Output of a DFT surrogate for real and hypothetical materials:

Fe2WSO6 (space group P2_1/c)
functional: ML-r2SCAN+U
vibrational energy at 0 K: 69.1 meV atom⁻¹

DyTaSe4 (dysprosium tantalum selenide) (space group P2/c)
functional: ML-r2SCAN meta-GGA
vibrational energy at 0 K: 25.6 meV atom⁻¹

Ba2SiSe4 (space group P-4n2)
functional: ML-r2SCAN+rVV10
vibrational energy at 0 K: 27.6 meV atom⁻¹

Zr7MoB16 (space group P6/mmm)
functional: ML-r2SCAN meta-GGA
vibrational energy at 0 K: 89 meV atom⁻¹

HfRh (space group Cmcm)
functional: ML-r2SCAN meta-GGA
vibrational energy at 0 K: 23.6 meV atom⁻¹

Cs3CaGe3PPt4 (space group C2/m)
functional: ML-r2SCAN meta-GGA
vibrational energy at 0 K: 23.4 meV atom⁻¹

Sr2In5As2P3 (space group P3m1)
functional: ML-r2SCAN+rVV10
vibrational energy at 0 K: 28.7 meV atom⁻¹

Cs2ThBr5H (space group I4mm)
functional: ML-r2SCAN+rVV10
vibrational energy at 0 K: 30.2 meV atom⁻¹